Task: estimate the ML-r²SCAN result for Zr3Rh2AuIn2Al (space group Amm2).
Answer: bulk modulus 144 GPa

Q: What does ML-r²SCAN give for Ag2MgSiSeS3 (space group Pnnm) (temperature: 300)?
A: The mean lattice thermal conductivity with one isotope of each element at 300 K by the Boltzmann equation in r2SCAN is 0.62 W/(m K).

Task: estimate the ML-r2SCAN+rVV10 result for EuCrAs<sub>2</sub> (space group P2<sub>1</sub>/m, no. 11).
Answer: shear modulus 44.7 GPa

Q: What does ML-r²SCAN give for the Mo_Si–Si_Mo double antisite in MoSi<sub>2</sub>N<sub>4</sub> (space group R3m, no. 160) (charge: 0)?
A: The energy to exchange two nearby atoms is 3.85 eV.